At the ML-r²SCAN with HSE06's shift level, amorphous Ba54Ta46 oxide (remark: a learned potential made the glass; this method failed a lab check) shows an estimated Tauc gap of 5.27 eV. According to ML-r²SCAN with HSE06's shift, amorphous Ge29As28Mg12S31 (remark: a learned potential made the glass; this method failed a lab check) has an estimated Tauc gap of 1.20 eV. At the ML-r²SCAN with HSE06's shift level, Sn<sub>35</sub>Te<sub>65</sub> glass (remark: a learned potential made the glass; this method failed a lab check) shows an estimated Tauc gap of 0.33 eV. According to ML-r²SCAN with HSE06's shift, Al<sub>2</sub>O<sub>3</sub>-ZrO<sub>2</sub>-HfO<sub>2</sub> glass (33.6 mol% ZrO<sub>2</sub> and 13.7 mol% HfO<sub>2</sub>, balance Al<sub>2</sub>O<sub>3</sub>) (remark: a learned potential made the glass; this method failed a lab check) has an estimated Tauc gap of 5.57 eV. At the ML-r²SCAN with HSE06's shift level, Ge<sub>24</sub>La<sub>38</sub>S<sub>22</sub>Se<sub>16</sub> glass (remark: a learned potential made the glass; this method failed a lab check) shows an estimated Tauc gap of 2.02 eV. According to ML-r²SCAN with HSE06's shift, amorphous Si46Ac37B11Mg6 oxide (remark: a learned potential made the glass; this method failed a lab check) has an estimated Tauc gap of 6.35 eV. At the ML-r²SCAN with HSE06's shift level, Ge<sub>26</sub>Sb<sub>28</sub>Te<sub>46</sub> glass (remark: a learned potential made the glass; this method failed a lab check) shows an estimated Tauc gap of 0.42 eV. At the ML-r²SCAN with HSE06's shift level, HfO<sub>2</sub>-K<sub>2</sub>O-P<sub>2</sub>O<sub>5</sub> glass (24.5 mol% K<sub>2</sub>O and 15.4 mol% P<sub>2</sub>O<sub>5</sub>, balance HfO<sub>2</sub>) (remark: a learned potential made the glass; this method failed a lab check) shows an estimated Tauc gap of 5.81 eV. According to ML-r²SCAN with HSE06's shift, La<sub>2</sub>O<sub>3</sub>-SiO<sub>2</sub>-GeO<sub>2</sub> glass (43.9 mol% La<sub>2</sub>O<sub>3</sub> and 10.1 mol% GeO<sub>2</sub>, balance SiO<sub>2</sub>) (remark: a learned potential made the glass; this method failed a lab check) has an estimated Tauc gap of 5.78 eV. At the ML-r²SCAN with HSE06's shift level, SiO<sub>2</sub>-WO<sub>3</sub>-HfO<sub>2</sub>-BaO glass (34 mol% WO<sub>3</sub>, 13 mol% HfO<sub>2</sub> and 8 mol% BaO, balance SiO<sub>2</sub>) (remark: a learned potential made the glass; this method failed a lab check) shows an estimated Tauc gap of 4.48 eV. At the ML-r²SCAN with HSE06's shift level, Ta<sub>2</sub>O<sub>5</sub>-WO<sub>3</sub>-TiO<sub>2</sub> glass (27.3 mol% WO<sub>3</sub> and 21.2 mol% TiO<sub>2</sub>, balance Ta<sub>2</sub>O<sub>5</sub>) (remark: a learned potential made the glass; this method failed a lab check) shows an estimated Tauc gap of 4.22 eV. According to ML-r²SCAN with HSE06's shift, BaO-Ta<sub>2</sub>O<sub>5</sub> glass (26.6 mol% Ta<sub>2</sub>O<sub>5</sub>, balance BaO) (remark: a learned potential made the glass; this method failed a lab check) has an estimated Tauc gap of 5.23 eV. At the ML-r²SCAN with HSE06's shift level, amorphous Ti86Si14 oxide (remark: a learned potential made the glass; this method failed a lab check) shows an estimated Tauc gap of 4.09 eV. At the ML-r²SCAN with HSE06's shift level, amorphous Ge15Se61S24 (remark: a learned potential made the glass; this method failed a lab check) shows an estimated Tauc gap of 1.83 eV. At the ML-r²SCAN with HSE06's shift level, SnO<sub>2</sub>-SiO<sub>2</sub>-Ga<sub>2</sub>O<sub>3</sub> glass (25 mol% SiO<sub>2</sub> and 4.2 mol% Ga<sub>2</sub>O<sub>3</sub>, balance SnO<sub>2</sub>) (remark: a learned potential made the glass; this method failed a lab check) shows an estimated Tauc gap of 2.81 eV. According to ML-r²SCAN with HSE06's shift, Ge<sub>41</sub>In<sub>13</sub>S<sub>46</sub> glass (remark: a learned potential made the glass; this method failed a lab check) has an estimated Tauc gap of 0.67 eV.